compound & symmetry & case & theory & ionisation energy [eV] \\
\hline
(113) ordered Rb$_{2}$AuAs$_{0.5}$P$_{0.5}$ surface & Amm2, #38 & from the bulk band edges & ML-r²SCAN+rVV10 & 2.46 \\